According to ML-r²SCAN, the NbAu2/AlGaSb2(001) interface has an interface energy of 0.83 J/m².
At the ML-r²SCAN level, the MoIr3/indium phosphide (110) interface shows an interface energy of 1.11 J/m².
According to ML-r²SCAN, the Zr2Ag/4H-SiC(000-1) interface has an interface energy of 1.00 J/m².
At the ML-r²SCAN level, the Ni5Ga3/Ga2AsSb(001) interface shows an interface energy of 0.91 J/m².
At the ML-r²SCAN level, the Ti3Cu4/O-terminated diamond(100) interface shows an interface energy of -5.48 J/m².
At the ML-r²SCAN level, the ZrCr2/aluminum nitride (10-10) interface shows an interface energy of 1.99 J/m².
At the ML-r²SCAN level, the V3Pd/zinc oxide (000-1) interface shows an interface energy of -1.23 J/m².
At the ML-r²SCAN level, the titanium aluminum carbide 312/diamond(100) interface shows an interface energy of 0.84 J/m².
At the ML-r²SCAN level, the TiIr/zinc oxide (10-10) interface shows an interface energy of -1.78 J/m².
At the ML-r²SCAN level, the RhPb2/aluminum nitride (10-10) interface shows an interface energy of 2.20 J/m².
According to ML-r²SCAN, the Hf5Si3/aluminum nitride (10-10) interface has an interface energy of 2.07 J/m².
According to ML-r²SCAN, MgEr on SiGe(001) has an interface energy of -1.16 J/m².
At the ML-r²SCAN level, the Gd3Si5/β-Ga2O3(-201) interface shows an interface energy of -3.37 J/m².
According to ML-r²SCAN, Nb3Ge on CdSe(000-1) has an interface energy of 0.21 J/m².
According to ML-r²SCAN, the AuCu/diamond(110) interface has an interface energy of 4.64 J/m².
At the ML-r²SCAN level, the lutetium monosilicide/cadmium telluride (001) interface shows an interface energy of 0.05 J/m².